- Tl2PCl5 (I4mm): ML-r2SCAN+rVV10 hole effective mass along [001] 3.9 m0
- strontium hexafluorotitanate (P-31c): ML-r2SCAN+U hole effective mass along [001] 13.3 m0
- Ca<sub>2</sub>Tl<sub>6</sub>AgSe<sub>2</sub>Cl<sub>7</sub> (C2/c): ML-r2SCAN+rVV10 hole effective mass along [001] 0.78 m0
- GdTaO4 (P4/mmm): ML-r2SCAN hole effective mass along [001] 2.33 m0